Machine-learning estimates, not calculations

Calculations on Fe on Ga's site next to interstitial O in wurtzite GaN [P63mc] with estimated DFT-HSE06 (remark: shallow levels aren't counted) yield a (+1/0) charge transition level above the VBM of 0.62 eV.

Calculations on a Be dopant on a Ca site neighboring a La dopant on a Ca site (BeCa–LaCa) in calcium difluoride [Fm-3m] with estimated DFT-HSE06 (remark: shallow levels aren't counted) yield a (+2/+1) charge transition level above the VBM of 0.92 eV.

With ML-DFT-r2SCAN, we obtain for Re hopping between interstitial positions in cuprite red copper oxide (singly positive) a migration barrier of 1.06 eV.

With estimated DFT-HSE06, we obtain for substitutional Zn neighboring an interstitial K atom (Zn_Si–K_i) in elemental silicon an Eb (Zn_Si^{-1} + K_i^{+1} → (Zn_Si-K_i)^{0}, > 0 is attractive) of 0.79 eV.

Calculations on a Si antisite on the C site neighboring a Zn dopant on a C site (SiC–ZnC) in 4H-carborundum with ML-DFT-HSE06 (remark: shallow levels aren't counted) yield a (-1/-2) charge transition level above the VBM of 2.15 eV.

Calculations on vacancy-mediated B diffusion on the Ta sublattice in bcc elemental tantalum with surrogate DFT-r2SCAN yield a migration barrier of 1.23 eV.

Calculations on an interstitial Cu atom neighboring an interstitial Na atom (Cu_i–Na_i) in ferroelectric orthorhombic hafnium(IV) oxide with ML-predicted DFT-HSE06 (remark: shallow levels aren't counted) yield a (-2/-4) charge transition level above the VBM of 6.05 eV.

With surrogate DFT-HSE06, we obtain for a Ti dopant on a Hf site neighboring a Zn dopant on a Hf site (TiHf–ZnHf) in ordered Hf0.5Zr0.5O2 [Pc] (ordered mixed crystal) (remark: shallow levels aren't counted) a (+1/0) charge transition level above the VBM of 0.62 eV.

With ML-predicted DFT-HSE06, we obtain for a Ca dopant on a Mo site neighboring a F dopant on a S site (CaMo–FS) in 2H-moly disulfide an Eb (Ca_Mo^{-2} + F_S^{+1} → (Ca_Mo-F_S)^{-1}, > 0 is attractive) of 2.15 eV.

With ML-predicted DFT-HSE06, we obtain for substitutional Si neighboring substitutional Te (SiC–TeC) in carbon [Fd-3m] an Eb (neutral pair from neutral constituents, > 0 is attractive) of -0.88 eV.

Calculations on Fe on Ti's site next to interstitial Cr in tetragonal SrTiO3 [I4/mcm] with estimated DFT-HSE06 (remark: shallow levels aren't counted) yield a (+3/+2) charge transition level below the CBM of 2.72 eV.

With ML-predicted DFT-HSE06, we obtain for a Hf dopant on a Ga site neighboring a W dopant on a Ga site (HfGa–WGa) in gallium monoarsenide an Eb (Hf_Ga^{+1} + W_Ga^{+1} → (Hf_Ga-W_Ga)^{+2}, > 0 is attractive) of -0.09 eV.